Machine-learning estimates, not calculations

At the ML-estimated r2SCAN+rVV10 level, Im-3m Nb(110) on P42/mnm TaO2(100) shows an interface separation energy of 2.5 J/m².

At the ML-estimated r2SCAN+rVV10 level, P42/ncm AuI(001) on Fd-3m Si(100) shows an interface separation energy of 0.7 J/m².